{"compound": "Cs3Rb9Sc2Tl6Cl36", "space_group": "R-3c", "method": "ML-r²SCAN+rVV10", "average electron effective mass [m_e]": 0.89}
{"compound": "Tl3VO4", "space_group": "I-42m", "method": "ML-DFT-r2SCAN", "average electron effective mass [m_e]": 0.92}
{"compound": "GePSe", "space_group": "Pnna", "method": "ML-r²SCAN+rVV10", "average electron effective mass [m_e]": 0.67}
{"compound": "Sn5Cu2(CO3)(SO4)3(OH)6", "space_group": "Pmn21", "method": "ML-r²SCAN+rVV10", "average electron effective mass [m_e]": 11.7}
{"compound": "MgCdGeTe4", "space_group": "I-4", "method": "ML-r²SCAN+rVV10", "average electron effective mass [m_e]": 0.54}
{"compound": "K4GeSe4", "space_group": "C2/c", "method": "ML-r²SCAN+rVV10", "average electron effective mass [m_e]": 0.60}
{"compound": "Sr2V3WF16", "space_group": "P2_1", "method": "ML-DFT-r2SCAN", "average electron effective mass [m_e]": 25.0}
{"compound": "BaCuHfO4(OH)", "space_group": "P212121", "method": "ML-DFT-r2SCAN", "average electron effective mass [m_e]": 3.3}